formula & symmetry & theory & remark & result \\
\hline
CaSc6Nb6O18 & R-3 & ML-r2SCAN & - & formation energy -3.20 eV per atom \\
Ga$_{0.63}$La$_{0.37}$O$_{1.5}$ glass & - & ML-r2SCAN+rVV10 & a learned potential made the glass & formation energy -2.69 eV/atom \\
Sr$_{13}$La$_6$O$_{19}$ & R$\bar{3}$, #148 & ML-r2SCAN & - & shear modulus 57 GPa \\
KNbO$_3$/LaSc$_{0.75}$Ga$_{0.25}$O$_3$ heterojunction, strained to BaTiO$_3$ (001) & - & an ML model of a dielectric-dependent hybrid + spin-orbit coupling & this method failed a lab check & electron barrier from the first layer into the second 3.45 eV \\
Ba$_3$CrSbO$_7$ & I4mm, #107 & ML-r2SCAN+U and HSE06 & - & static dielectric constant 16.0 \\
LiNi7O8 & Cmmm & ML-r2SCAN & without LO-TO splitting & highest zone-center phonon frequency 567 cm⁻¹ \\
La4RuAl & P21/m & ML-r2SCAN & - & predicted band gap 0.00 eV \\
TiGePd3Au6F30 & C2 & ML-r2SCAN & - & mean electron effective mass 4.1 electron masses \\